Machine-learning estimates for possibly hypothetical materials (not simulated directly).

We ran ML-r²SCAN on cubic Al₄Be₁₆Ag₃Fe (space group P4̄3m) and found that its Drude plasma frequency calculated with r2SCAN is 3.0 eV.